| Compound | Symmetry | Theory | Remark | Result |
|---|---|---|---|---|
| GaAs₁₋ₓSbₓ (x = 0.875)/In₀.₃₁₂₅Ga₀.₆₈₇₅As₀.₄₃₇₅Sb₀.₅₆₂₅ heterostructure, pseudomorphic on MgSe₀.₅₆₂₅Te₀.₄₃₇₅(110) | - | ML-HSE06 + spin-orbit coupling | this method failed a lab check | conduction band offset ΔEc (positive if lower in the first layer) -0.32 eV |
| a-Al₀.₉Sr₀.₁O₁.₄₅/GaN gate stack | - | ML-r²SCAN with hybrid band edges | a learned potential made the glass; this method failed a lab check | conduction-edge offset (insulator minus the semiconductor) 2.51 eV |
| Ta₅W₄(110) surface | I4/mmm, #139 | ML-r²SCAN+rVV10 | - | work function φ 4.92 eV |
| AuRuTe₄(11-3) surface | P2/m, #10 | ML-r²SCAN+rVV10 | - | surface energy γ 0.65 J/m^2 |